Values estimated by a neural network for real and hypothetical materials (not simulated directly)

Within ML-r2SCAN+rVV10 with HSE06 band edges, 1L-MoSi2N4/TiC(100) (remark: this method failed a lab check) is found to have a Schottky barrier height for electrons of 0.77 eV. Within ML-r2SCAN+rVV10 with HSE06 band edges, 1L-BiOI/Mg(10-10) (remark: this method failed a lab check) is found to have a Schottky barrier height for electrons of -0.68 eV. monolayer SnO on Al(111) was studied in ML-r2SCAN+rVV10 with HSE06 band edges (remark: this method failed a lab check), where its Schottky barrier height for electrons equals 1.57 eV. Within ML-r2SCAN+rVV10 with HSE06 band edges, 1L-BiOI/NbS2 (remark: this method failed a lab check) is found to have a Schottky barrier height for electrons of 1.31 eV. Within ML-r2SCAN+rVV10 with HSE06 band edges, 1L-SnO/VS2 (remark: this method failed a lab check) is found to have a Schottky barrier height for electrons of 2.99 eV. 1L-SnO/NiTe2 was studied in ML-r2SCAN+rVV10 with HSE06 band edges (remark: this method failed a lab check), where its Schottky barrier height for electrons equals 2.08 eV. Within ML-r2SCAN+rVV10 with HSE06 band edges, monolayer SnO on As(0001) (remark: this method failed a lab check) is found to have a Schottky barrier height for electrons of 2.04 eV. monolayer SnSe2 on Pb(100) was studied in ML-r2SCAN+rVV10 with HSE06 band edges (remark: this method failed a lab check), where its Schottky barrier height for electrons equals 0.06 eV. 1L-BiOI/Sn(100) was studied in ML-r2SCAN+rVV10 with HSE06 band edges (remark: this method failed a lab check), where its Schottky barrier height for electrons equals -0.34 eV. Within ML-r2SCAN+rVV10 with HSE06 band edges, 1L-α-In2Se3 (tetrahedral In down)/TiTe2 (remark: this method failed a lab check) is found to have a Schottky barrier height for electrons of 1.00 eV. Within ML-r2SCAN+rVV10 with HSE06 band edges, 1L-Sb2Te3/TiSe2 (remark: this method failed a lab check) is found to have a Schottky barrier height for electrons of 0.55 eV. Within ML-r2SCAN+rVV10 with HSE06 band edges, 1L-HfS2/Cd(0001) (remark: this method failed a lab check) is found to have a Schottky barrier height for electrons of 0.23 eV. monolayer HfS2 on Td-WTe2 was studied in ML-r2SCAN+rVV10 with HSE06 band edges (remark: this method failed a lab check), where its Schottky barrier height for electrons equals 0.24 eV. 1L-GaTe/Mg(0001) was studied in ML-r2SCAN+rVV10 with HSE06 band edges (remark: this method failed a lab check), where its Schottky barrier height for electrons equals 0.44 eV. 1L-SnS/VTe2 was studied in ML-r2SCAN+rVV10 with HSE06 band edges (remark: this method failed a lab check), where its Schottky barrier height for electrons equals 1.61 eV. Within ML-r2SCAN+rVV10 with HSE06 band edges, 1L-Bi2Te3/V(110) (remark: this method failed a lab check) is found to have a Schottky barrier height for electrons of -0.60 eV. 1L-PtS2/Mo(110) was studied in ML-r2SCAN+rVV10 with HSE06 band edges (remark: this method failed a lab check), where its Schottky barrier height for electrons equals 1.30 eV. Within ML-r2SCAN+rVV10 with HSE06 band edges, 1L-SnSe2/In(101) (remark: this method failed a lab check) is found to have a Schottky barrier height for electrons of 0.03 eV. 1L-PtS2/Sn(101) was studied in ML-r2SCAN+rVV10 with HSE06 band edges (remark: this method failed a lab check), where its Schottky barrier height for electrons equals 0.78 eV. 1L-WS2/Ni(110) was studied in ML-r2SCAN+rVV10 with HSE06 band edges (remark: this method failed a lab check), where its Schottky barrier height for electrons equals 0.81 eV. Within ML-r2SCAN+rVV10 with HSE06 band edges, monolayer MoTe2 on PdTe2 (remark: this method failed a lab check) is found to have a Schottky barrier height for electrons of 0.84 eV. Within ML-r2SCAN+rVV10 with HSE06 band edges, 1L-SnO/Pd(110) (remark: this method failed a lab check) is found to have a Schottky barrier height for electrons of 2.19 eV. 1L-phosphorene/Pt(111) was studied in ML-r2SCAN+rVV10 with HSE06 band edges (remark: this method failed a lab check), where its Schottky barrier height for electrons equals 0.37 eV. 1L-HfS2/Mg(10-10) was studied in ML-r2SCAN+rVV10 with HSE06 band edges (remark: this method failed a lab check), where its Schottky barrier height for electrons equals 0.25 eV.